Machine-learning estimates, not calculations

formula & case & method & remark & +1/0 level, VBM-referenced [eV] \\
\hline
monoclinic HfO2 & O at an interstitial site paired with an empty Hf lattice site at nearest-neighbour distance & ML-predicted HSE06 & shallow levels aren't counted & 1.06 \\